Estimates, from a fitted model

Columns: ML-estimated band-gap energy [electronvolts]; ML-estimated volume modulus [GPa]; ML-estimated formation enthalpy per atom [eV atom⁻¹]
Rb0.1Cs0.9CoI3 | 2.2 12.8 -0.93
CoCsTeCl7 | 2.8 13.1 -1.16
Cs0.25Rb0.75SbSe2 | 1.6 16.6 -0.74
ZnRb3SbSe4 | 2.2 17.6 -1.02
V0.5As0.5Zn2FeO6 | 2.2 127 -1.84
C3Se2NCl | 2.3 11.7 0.32
EuCeCu0.94K0.06S3 | 1.8 58 -1.97
In1.62Tl0.38Se2.1 | 1.3 32.1 -0.58
CrTb3Te6 | 0.20 55 -1.29
Cu1.98Ag0.02NiSnSe4 | 1.0 61 -0.33
NaCa2Nb3O10 | 3.7 115 -3.01
InSb4Te7 | 0.37 38.0 -0.17
Br27Pb3Rb9Te2Tl4 | 2.0 14.2 -1.24
KYCaTe3 | 2.4 28.1 -1.66
CuCo(CN)4 | 3.1 43.0 0.30
tetragonal MgBaTeF (P4/nmm) | 2.4 41.9 -2.41
BaMg0.94Ni0.06F4 | 6.9 58 -3.96
Fe3Bi2O2I8 | 1.7 19.5 -0.62
K2Mo0.6S0.4O4 | 4.1 29.4 -2.14
Mg0.09Ga1.91O3 | 5.1 189 -2.29
monoclinic BaAgGeAuSe4 (C2) | 1.6 35.6 -0.78
Nb2RbAsS10 | 1.8 20.1 -0.74
H5O4Y | 6.3 56 -1.80
MoZn3Y3Cs3S11 | 2.1 32.1 -1.61
orthorhombic PtSeS (Pbca) | 0.79 48.9 -0.37
La4Cu3Mo0.25W0.75O12 | 2.0 128 -2.65
Y6Ti2Se7S6 | 0.35 67 -1.95
MnSeO | 1.6 70 -1.19
Ga4SiI2O9 | 3.9 73 -2.03
Cs2HgS0.16Se1.84H4O2 | 2.3 16.6 -0.92
YBTeO2 | 2.8 42.8 -2.59
AlAs0.45Sb0.55 | 1.7 66 -0.40